Learned estimates of DFT results for possibly hypothetical materials:

crystal & symmetry & method & cohesive energy (E$_{coh}$) [eV per atom] \\
\hline
TaW3Mn4 & Im-3m & ML-r2SCAN meta-GGA & 5.45 \\
orthorhombic copper cobalt oxide Cu$_2$Co$_2$O$_5$ & Pca2$_1$, orthorhombic & ML-r2SCAN meta-GGA & 4.53 \\
triclinic Pd$_8$InAu$_3$ intermetallic & P-1, triclinic & ML-r2SCAN meta-GGA & 4.01 \\
monoclinic scandium zirconium nitride Sc$_2$Zr$_3$N$_4$ & C2/m, monoclinic & ML-r2SCAN meta-GGA & 6.77 \\
CuPb8Zn6AlTe16 & I-42m & ML-r2SCAN meta-GGA & 2.76 \\
orthorhombic tin calcium sulfide SnCaS$_2$ & Pca2$_1$, orthorhombic & ML-r²SCAN+rVV10 & 4.42 \\
La3GaTe6 & Cmc21 & ML-r²SCAN+rVV10 & 4.52 \\
ZrUAgPdSe6 & P63/mmc & ML-r²SCAN+rVV10 & 4.50 \\
La2SiCl2 & P-3m1 & ML-r²SCAN+rVV10 & 5.09 \\
CaAgInF6 & P42nm & ML-r2SCAN meta-GGA & 4.27 \\
hexagonal Y$_3$MgPt$_2$In$_3$ intermetallic & P-62m, hexagonal & ML-r2SCAN meta-GGA & 4.52 \\
Sc8MnAl3Cu3Au4 & C2/m & ML-r2SCAN meta-GGA & 4.31 \\
trigonal ammonium carbamodithioate & P-31m, trigonal & ML-r²SCAN+rVV10 & 3.71 \\
Na3La(AlO3)2 & P-1 & ML-r2SCAN meta-GGA & 5.40 \\
monoclinic V$_2$TeSe$_6$ & Pm, monoclinic & ML-r²SCAN+rVV10 & 3.73 \\
orthorhombic KV$_2$Cu$_4$Bi$_4$ intermetallic & Pmma, orthorhombic & ML-r2SCAN meta-GGA & 3.29 \\